Values estimated by a neural network.

[ML-r2SCAN with HSE06 band edges] TiGa2O5 (Pnma), O vacancy (remark: further charges may be stable): transition level ε(−/0) measured from the VBM = 4.05 eV
[ML-HSE06] ZrLiSbS4 (Imma), Li vacancy (remark: further charges may be stable): transition level ε(−/0) measured from the VBM = 0.00 eV
[ML-HSE06] AlSiAs (P3m1), antisite Al on the As sublattice (remark: further charges may be stable): transition level ε(−/0) measured from the VBM = 0.62 eV
[ML-r2SCAN+rVV10 with HSE06 band edges] SrErCsTe3 (Cmcm), Cr replacing Er (remark: further charges may be stable; 4f levels left out): transition level ε(−/0) measured from the VBM = 1.02 eV